Estimates for ideal, clean interfaces

## trigonal Ac$_2$O$_3$(0001) with a tetragonal LuVO$_4$(100) overlayer
ML-estimated r2SCAN+rVV10 results
separation work: 1.36 J/m2

## tetragonal YSi$_2$(001) with a body-centered tetragonal In(101) overlayer
ML-estimated r2SCAN+rVV10 results
separation work: 1.27 J/m2

## β-MoTe$_2$(001) with a rhombohedral Y$_2$C(0001) overlayer
ML-estimated r2SCAN+rVV10 results
separation work: 2.28 J/m2

## face-centered cubic Ni(111) with a tetragonal Zr$_2$Ni(101) overlayer
ML-estimated r2SCAN+rVV10 results
separation work: 4.25 J/m2

## Pt(001) in contact with Al-terminated Ta$_2$AlC(0001)
ML-estimated r2SCAN+rVV10 results
remark: this method has passed no lab check, and failed one on pairs that react
ideal work of separation (W$_{sep}$): 5.81 J/m2

## Cu(001) on TaN(10−11) (ε-TaN structure)
ML-estimated r2SCAN+rVV10 results
remark: this method has passed no lab check, and failed one on pairs that react
ideal work of separation (W$_{sep}$): 2.85 J/m2

## tetragonal BaTiO$_3$(100) with a tetragonal SrS$_2$(100) overlayer
ML-estimated r2SCAN+rVV10 results
separation work: 1.14 J/m2

## L12 VRh$_3$(110) with an α-Al(110) overlayer
ML-estimated r2SCAN+rVV10 results
separation work: 5.52 J/m2

## rhombohedral KErS$_2$(10-14) with a hexagonal Zr$_5$Si$_3$(10-11) overlayer
ML-estimated r2SCAN+rVV10 results
remark: this method failed a lab check: work of separation
separation work: 1.34 J/m2

## orthorhombic InSbS$_3$(001) with a palmierite-type Ba$_3$P$_2$O$_8$(0001) overlayer
ML-estimated r2SCAN+rVV10 results
separation work: 0.27 J/m2

## B2 HoRh(111) with a hexagonal HfB$_2$(10-11) overlayer
ML-estimated r2SCAN+rVV10 results
separation work: 3.55 J/m2

## SiO$_2$(100) [P4$_3$2$_1$2] with an orthorhombic MoP$_2$(111) overlayer
ML-estimated r2SCAN+rVV10 results
remark: this method failed a lab check: work of separation
separation work: 1.69 J/m2

## P4/nmm PbClF(001) on Fd-3m CoCr2O4(100)
ML-estimated r2SCAN+rVV10 results
separation work: 1.05 J/m2

## hexagonal GaS(0001) with a tetragonal RbN$_3$(100) overlayer
ML-estimated r2SCAN+rVV10 results
separation work: 0.23 J/m2

## tetragonal NbP(001) with an orthorhombic IrSi(101) overlayer
ML-estimated r2SCAN+rVV10 results
separation work: 4.23 J/m2

## Cu3Au-type PaIr$_3$(100) with a tetragonal WB(001) overlayer
ML-estimated r2SCAN+rVV10 results
separation work: 5 J/m2

## scheelite-type SrZnF$_4$(001) with an orthorhombic SrBi$_2$Ta$_2$O$_9$(100) overlayer
ML-estimated r2SCAN+rVV10 results
separation work: 1.54 J/m2

## cubic Fe$_4$N(111) with a trigonal Ta$_2$C(01-11) overlayer
ML-estimated r2SCAN+rVV10 results
separation work: 4.55 J/m2

## A15 Nb$_3$Au(100) with a tetragonal CuAu(001) overlayer
ML-estimated r2SCAN+rVV10 results
separation work: 4.26 J/m2

## monoclinic As$_2$Te$_3$(100) with a rhombohedral RbDyS$_2$(0001) overlayer
ML-estimated r2SCAN+rVV10 results
separation work: 0.31 J/m2

## Fd-3m YNi2(111) on Fm-3m ScSb(100)
ML-estimated r2SCAN+rVV10 results
separation work: 2.02 J/m2

## tetragonal BaCu$_2$O$_2$(001) with a tetragonal BaSrTi$_2$O$_6$(110) [perovskite (100)] overlayer
ML-estimated r2SCAN+rVV10 results
separation work: 2.57 J/m2

## tetragonal AgAlSe$_2$(110) with a rock-salt ThP(100) overlayer
ML-estimated r2SCAN+rVV10 results
remark: this method failed a lab check: work of separation
separation work: 1.12 J/m2

## Fm-3m ErSb(100) on Cmcm TiSi2(010)
ML-estimated r2SCAN+rVV10 results
separation work: 1.86 J/m2